Estimated by a model fitted to DFT

Within ML-r²SCAN+rVV10, tetragonal IrO2(101) covered by cubic Pd(100) is found to have a work of interfacial separation of 2.6 J m-2. I-42d MgGeP2(001) on Pnma MgB4(101) was studied in ML-r²SCAN+rVV10, where its work of interfacial separation equals 2.1 J m-2. R-3m Y2C(0001) on Fm-3m NbC(100) was studied in ML-r²SCAN+rVV10, where its work of interfacial separation equals 2.7 J m-2. Within ML-r²SCAN+rVV10, the interface between Pt(001) and calcium hexaboride-type YB6(111) (remark: this method has passed no lab check, and failed one on pairs that react) is found to have a work of separation (WoS) of 3.6 J m-2. trigonal Ba3MgNb2O9(11-20) covered by cubic BaZrO3(110) was studied in ML-r²SCAN+rVV10, where its work of interfacial separation equals 2.4 J m-2. Within ML-r²SCAN+rVV10, monoclinic CaAl4O7(100) covered by orthorhombic IrGe(001) (remark: this method failed a lab check: work of separation) is found to have a work of interfacial separation of 0.9 J m-2. Within ML-r²SCAN+rVV10, P-62m TaN(11-20) on R3c Ag3AsS3(11-20) (remark: this method failed a lab check: work of separation) is found to have a work of interfacial separation of 0.7 J m-2. cubic ZnTe(110) covered by monoclinic YTaO4(010) was studied in ML-r²SCAN+rVV10, where its work of interfacial separation equals 0.2 J m-2. Within ML-r²SCAN+rVV10, orthorhombic ZrSi(001) covered by cubic YSe(100) is found to have a work of interfacial separation of 1.3 J m-2. Within ML-r²SCAN+rVV10, rhombohedral MoS2(0001) covered by orthorhombic Y4C5(010) (remark: this method failed a lab check: work of separation) is found to have a work of interfacial separation of 1.1 J m-2. hexagonal Hf(0001) covered by cubic ZrMo2(111) was studied in ML-r²SCAN+rVV10, where its work of interfacial separation equals 5.7 J m-2. tetragonal BiOBr(001) covered by rhombohedral Sr2NI(11-20) was studied in ML-r²SCAN+rVV10, where its work of interfacial separation equals 0.4 J m-2. orthorhombic RuSb2(010) covered by tetragonal RuO2(110) was studied in ML-r²SCAN+rVV10 (remark: this method failed a lab check: work of separation), where its work of interfacial separation equals 1.5 J m-2. cubic ZnTe(110) covered by hexagonal Al5C3N(0001) was studied in ML-r²SCAN+rVV10, where its work of interfacial separation equals 0.3 J m-2. trigonal SrMg2N2(10-11) covered by cubic ThN(100) was studied in ML-r²SCAN+rVV10 (remark: this method failed a lab check: work of separation), where its work of interfacial separation equals 1.5 J m-2. Within ML-r²SCAN+rVV10, Fd-3m Pd13Te3(100) on F-43m TmNiSb(100) (remark: this method failed a lab check: work of separation) is found to have a work of interfacial separation of 2.8 J m-2. Within ML-r²SCAN+rVV10, hexagonal Ti3SiC2(10-12) covered by hexagonal Hf(10-11) is found to have a work of interfacial separation of 4 J m-2. Within ML-r²SCAN+rVV10, cubic YAg(111) covered by cubic PrB6(111) is found to have a work of interfacial separation of 2.1 J m-2. cubic Sc4C3(110) covered by cubic CoAl(110) was studied in ML-r²SCAN+rVV10 (remark: this method failed a lab check: work of separation), where its work of interfacial separation equals 2.5 J m-2. cubic ZnS(100) covered by cubic LaN(100) was studied in ML-r²SCAN+rVV10, where its work of interfacial separation equals 1.5 J m-2. Within ML-r²SCAN+rVV10, P-3m1 Mg3Sb2(0001) on F-43m GaAs(111)B is found to have a work of interfacial separation of 1.2 J m-2. Within ML-r²SCAN+rVV10, monoclinic TaAs2(20-1) covered by orthorhombic LaRh(001) is found to have a work of interfacial separation of 2.4 J m-2. Within ML-r²SCAN+rVV10, tetragonal BaMoO4(112) covered by cubic SrTiO3(100) is found to have a work of interfacial separation of 0.8 J m-2. Within ML-r²SCAN+rVV10, the interface between RuAl(110) and SiC(11−20) (4H type) (remark: this method failed its lab check) is found to have a work of separation (WoS) of 3.6 J m-2.